# Output of a DFT surrogate for real and hypothetical materials

| Compound | Space group | System | Functional | Remark | Defect formation energy at mid-gap [eV] |
|---|---|---|---|---|---|
| Y<sub>3</sub>O<sub>4</sub>Br | #63 | magnesium-for-yttrium substitution, in the growth that favours it most | ML-r2SCAN with HSE06 band edges | further charges may be stable | 0.9 |